Crystal & Symmetry & System & Method & Heat capacity at constant volume (C$_v$) [MJ/(m³ K)] \\
\hline
monoclinic AgGdP$_4$O$_{12}$ & Pc, #7 & at 300 K & ML-r2SCAN meta-GGA & 2.08 \\
tetragonal Ag$_4$HfTe$_4$ & I$\bar{4}$2m, #121 & at 300 K & ML-r2SCAN+rVV10 & 1.37 \\
triclinic InSc$_3$O$_6$ & P$\bar{1}$, #2 & at 300 K & ML-r2SCAN meta-GGA & 2.66 \\
LaAlTeSe6 & P-31c & at 300 K & ML-r2SCAN meta-GGA & 1.41 \\